compound  space group  case  theory  k_L (no isotope scattering) [W/m·K]
P₂TeO₇  P1̄  for T = 300 K  ML-r2SCAN+rVV10  2.32
LaYO₂F₂  P3̄m1  for T = 300 K  ML-r2SCAN  5.0